ML-HSE06 with spin–orbit coupling predicts that the interface of Al$_{0.125}$Ga$_{0.875}$As$_{0.375}$P$_{0.625}$ with In$_{0.3125}$Ga$_{0.6875}$As$_{0.9375}$P$_{0.0625}$ on GaAs(001) has a predicted band gap of In$_{0.3125}$Ga$_{0.6875}$As$_{0.9375}$P$_{0.0625}$ of 0.94 eV.
ML-HSE06 with spin–orbit coupling predicts that CdS0.3125Se0.6875/Hg0.375Cd0.625S0.375Se0.625 on AlP(001) has a predicted band gap of Hg$_{0.375}$Cd$_{0.625}$S$_{0.375}$Se$_{0.625}$ of 0.82 eV.
ML-HSE06 with spin–orbit coupling predicts that the interface of ZnSe with InAs on In$_{0.49}$Ga$_{0.51}$As(110) has a predicted band gap of InAs of 0.363 eV.
ML-HSE06 with spin–orbit coupling gives the interface of ZnS$_{0.5625}$Te$_{0.4375}$ with GaAs on GaAs$_{0.8125}$P$_{0.1875}$(001) a predicted band gap of GaAs of 1.35 eV.
ML-HSE06 with spin–orbit coupling predicts that GaAs0.375Sb0.625/InP on In0.375Al0.625As(001) has a predicted band gap of InP of 1.41 eV.
ML-HSE06 with spin–orbit coupling gives the interface of In$_{0.5625}$Ga$_{0.4375}$As with In$_{0.625}$Ga$_{0.375}$As$_{0.75}$P$_{0.25}$ on InP(001) a predicted band gap of In$_{0.625}$Ga$_{0.375}$As$_{0.75}$P$_{0.25}$ of 0.75 eV.
ML-HSE06 with spin–orbit coupling gives the interface of In$_{0.4375}$Ga$_{0.5625}$As with AlAs$_{0.25}$Sb$_{0.75}$ on GaAs(001) a predicted band gap of AlAs$_{0.25}$Sb$_{0.75}$ of 0.87 eV.
ML-HSE06 with spin–orbit coupling predicts that the interface of GaAs$_{0.75}$Sb$_{0.25}$ with Al$_{0.1875}$Ga$_{0.8125}$As on InAs(001) has a predicted band gap of Al$_{0.1875}$Ga$_{0.8125}$As of 0.426 eV.
ML-HSE06 with spin–orbit coupling predicts that the interface of Si with Si$_{0.59375}$Ge$_{0.34375}$Sn$_{0.0625}$ on Si$_{0.5}$Ge$_{0.5}$(001) has a predicted band gap of Si$_{0.59375}$Ge$_{0.34375}$Sn$_{0.0625}$ of 0.87 eV.
ML-HSE06 with spin–orbit coupling predicts that the interface of In$_{0.8125}$Al$_{0.1875}$P with Zn$_{0.625}$Cd$_{0.375}$S$_{0.0625}$Se$_{0.625}$Te$_{0.3125}$ on InP(110) has a predicted band gap of Zn$_{0.625}$Cd$_{0.375}$S$_{0.0625}$Se$_{0.625}$Te$_{0.3125}$ of 1.53 eV.
ML-HSE06 with spin–orbit coupling predicts that the interface of AlAs$_{0.5625}$Sb$_{0.4375}$ with Cd$_{0.6875}$Mg$_{0.3125}$Se on InP(001) has a predicted band gap of Cd$_{0.6875}$Mg$_{0.3125}$Se of 1.89 eV.
ML-HSE06 with spin–orbit coupling gives GaAs/Si on Si0.75Ge0.25(001) a predicted band gap of Si of 1.02 eV.
ML-HSE06 with spin–orbit coupling predicts that the interface of In$_{0.125}$Ga$_{0.875}$As with In$_{0.4375}$Al$_{0.4375}$Ga$_{0.125}$As on GaAs(001) has a predicted band gap of In$_{0.4375}$Al$_{0.4375}$Ga$_{0.125}$As of 1.44 eV.
ML-HSE06 with spin–orbit coupling gives the interface of In$_{0.1875}$Al$_{0.8125}$As$_{0.0625}$Sb$_{0.9375}$ with Al$_{0.375}$Ga$_{0.625}$Sb on CdSe$_{0.875}$Te$_{0.125}$(001) a predicted band gap of Al$_{0.375}$Ga$_{0.625}$Sb of 1.02 eV.
ML-HSE06 with spin–orbit coupling predicts that In0.75Ga0.25As0.8125Sb0.1875/Al0.0625Ga0.9375Sb on InP(110) has a predicted band gap of Al$_{0.0625}$Ga$_{0.9375}$Sb of 0.599 eV.
ML-HSE06 with spin–orbit coupling gives the interface of Al$_{0.0625}$Ga$_{0.9375}$N with In$_{0.125}$Al$_{0.625}$Ga$_{0.25}$N on GaN(0001) a predicted band gap of In$_{0.125}$Al$_{0.625}$Ga$_{0.25}$N of 3.86 eV.
ML-HSE06 with spin–orbit coupling predicts that the interface of Zn$_{0.4375}$Mg$_{0.5625}$Se with AlAs on InP(001) has a predicted band gap of AlAs of 1.73 eV.
ML-HSE06 with spin–orbit coupling predicts that the interface of GaAs with In$_{0.1875}$Al$_{0.625}$Ga$_{0.1875}$As on GaAs(001) has a predicted band gap of In$_{0.1875}$Al$_{0.625}$Ga$_{0.1875}$As of 1.84 eV.
ML-HSE06 with spin–orbit coupling predicts that the interface of In$_{0.3125}$Ga$_{0.6875}$Sb with Hg$_{0.0625}$Mg$_{0.9375}$Se on InP(001) has a predicted band gap of Hg$_{0.0625}$Mg$_{0.9375}$Se of 3.02 eV.
ML-HSE06 with spin–orbit coupling predicts that AlSb/In0.125Ga0.875P on GaP(001) has a predicted band gap of In$_{0.125}$Ga$_{0.875}$P of 2.15 eV.
ML-HSE06 with spin–orbit coupling gives the interface of Hg$_{0.3125}$Cd$_{0.6875}$S with HgSe on InP(001) a predicted band gap of HgSe of 0.293 eV.
ML-HSE06 with spin–orbit coupling gives the interface of In$_{0.125}$Ga$_{0.875}$As$_{0.125}$P$_{0.875}$ with In$_{0.5}$Al$_{0.5}$As on InP(001) a predicted band gap of In$_{0.5}$Al$_{0.5}$As of 1.43 eV.
ML-HSE06 with spin–orbit coupling predicts that the interface of ZnO with Mg$_{0.25}$Cd$_{0.125}$Zn$_{0.625}$O on GaN(0001) has a predicted band gap of Mg$_{0.25}$Cd$_{0.125}$Zn$_{0.625}$O of 2.64 eV.
ML-HSE06 with spin–orbit coupling gives GaP0.1875Sb0.8125/In0.25Al0.75P on GaAs(001) a predicted band gap of In$_{0.25}$Al$_{0.75}$P of 2.06 eV.